Calculated results with some random noise added

[approximate HSE06] GaN, complex formed by C on the N site and Mg on the Ga site (remark: the host may rearrange around C_N(+3)): binding energy (positive if they attract) (Fermi level at the valence band's top) = 3.05 eV